All values below are estimates from a machine-learned model of what the named method would give, not calculations or measurements. Some random noise has been added.

In ML-predicted r²SCAN, the segregation energy (negative when the best interface site is more stable than a site inside the semiconductor) associated with an interstitial W atom at the interface that Si(100) forms with amorphous AlN0.14O1.29 (remark: an idealized interface; a learned potential made the glass) is -0.3 eV.
Turning to the Cu_i defect at the interface of Si(110) with an overlayer of LaGe (relaxed from COD 7222537) (remark: an idealized interface), the ML-predicted r²SCAN bulk-to-interface segregation energy amounts to about -1.5 eV.
If you need the binding energy of the complex for neutral defects (energy cost of separating the pair) for Au in an interstitial position neighboring Se incorporated on the As sublattice (Au_{i}–Se_{As}) in zinc-blende aluminum arsenide, ML-predicted HSE gives 0.91 eV.
In ML-predicted r²SCAN, the best-site segregation energy (interface minus semiconductor interior) associated with the Nb interstitial at an interface site in the CaAl2 (relaxed from COD 1010450)/Si(111) stack (remark: an idealized interface) is -1.1 eV.
System: Zr on La's site next to interstitial Zn in hexagonal La2O3 (P-3m1); functional: ML-predicted HSE; binding energy of the complex (neutral pair from neutral constituents, energy released on pairing): 0.36 eV.
With ML-predicted HSE, the binding energy of the complex (> 0 is attractive) for neutral defects for a V_{O}-Au_{Ti} pair in antiferrodistortive O3SrTi is 4.71 eV.
Property: work of adhesion (energy per area to part the interface into relaxed surfaces, leaving the impurity where the energy is lower); system: the Zn(0001)/Ti-terminated Ti5Si3(10-11) junction incorporating 5.7e14 atoms/cm² of C (remark: this method has passed no lab check, and failed one on pairs that react); ML-predicted r2SCAN+rVV10 value: 1.9 J m-2.
In the ML-predicted HSE description of the vacancy-centred CN2V cluster in diamond-cubic Ge (Fd-3m) (remark: all defects neutral), the total vacancy-dopant binding energy is 3.5 eV.
If you need the relaxed film-substrate work of separation for the Mg(0001)/Ti-terminated Ti2GaC(0001) interface with a sheet density of 1.4e15 C atoms per cm² (remark: this method has passed no lab check, and failed one on pairs that react), ML-predicted r2SCAN+rVV10 gives about 2.04 J m-2.
In the ML-predicted HSE description of a Pt_Al-v_Al pair in θ-Al2O3 (C2/m, monoclinic), the binding energy (positive if they attract) (between neutral defects) is about 2.23 eV.
In this work, the E<sub>b</sub> for neutral defects (positive if bound) for Bi on O's site next to interstitial S in theta-Al2O3 (C2/m) at the ML-predicted HSE level is 0.9 eV.
